Estimated by a model fitted to DFT

Task: estimate the ML-r2SCAN+rVV10 result for P63/mmc Ta2GaC(0001) on I4/m Ba2CaWO6(101) (remark: this method failed a lab check: work of separation).
Answer: separation work 0.97 J/m^2

Q: What does ML-r2SCAN+rVV10 give for hexagonal WC(10-11) on a monoclinic NdCuS2(001) substrate (remark: this method failed a lab check: work of separation)?
A: The separation work is 2.01 J/m^2.

Task: estimate the ML-r2SCAN+rVV10 result for TaN(10-10) [P-6m2] on a PbFCl-type LaSF(001) substrate (remark: this method failed a lab check: work of separation).
Answer: separation work 0.49 J/m^2

Q: What does ML-r2SCAN+rVV10 give for hexagonal Ru(10-10) on a monoclinic BiVO4(010) substrate (remark: this method failed a lab check: work of separation)?
A: The separation work is 1.45 J/m^2.